Machine-learning estimates, not calculations

ML-r²SCAN+rVV10 run on WTe2(001) on a NiSb(0001) substrate finished: work of separation = 1.39 J/m²
ML-r²SCAN+rVV10 run on TaIr3(100) on a Ti2GaN(0001) substrate finished: work of separation = 6.27 J/m²
ML-r²SCAN+rVV10 run on NiAl(110) on a SrY2O4(001) substrate (remark: this method failed a lab check: work of separation) finished: work of separation = 1.31 J/m²
ML-r²SCAN+rVV10 run on Ca2ZnN2(001) on a LiCoO2(10-14) substrate finished: work of separation = 1.04 J/m²
ML-r²SCAN+rVV10 run on P-3m1 HfTe2(0001) on R-3m Y2C(0001) finished: work of separation = 1.68 J/m²
ML-r²SCAN+rVV10 run on P4/mmm BaNb4O6(001) on P42/mnm TiO2(100) (remark: this method failed a lab check: work of separation) finished: work of separation = 1.22 J/m²
ML-r²SCAN+rVV10 run on YGe3(021) on a Th(110) substrate finished: work of separation = 2.64 J/m²
ML-r²SCAN+rVV10 run on P4/mmm MnPt(101) on I4/mmm TaNi2(001) finished: work of separation = 3.9 J/m²
ML-r²SCAN+rVV10 run on CrN(100) on a MgSiAs2(101) substrate finished: work of separation = 1.03 J/m²
ML-r²SCAN+rVV10 run on Mo(111) on a KHoS2(10-11) substrate (remark: this method failed a lab check: work of separation) finished: work of separation = 1.5 J/m²
ML-r²SCAN+rVV10 run on Pt(110) on a Cu2GeTe3(010) substrate finished: work of separation = 2.34 J/m²
ML-r²SCAN+rVV10 run on Cr3C(011) on a LuIr2(100) substrate finished: work of separation = 4.55 J/m²